Machine-learning estimates, not calculations

- α-Al2O3 [R-3c], complex of substitutional nitrogen on the oxygen sublattice and substitutional tungsten on the aluminum sublattice: surrogate HSE06 (remark: shallow levels aren't counted) 0/-1 thermodynamic level below the CBM 2.03 eV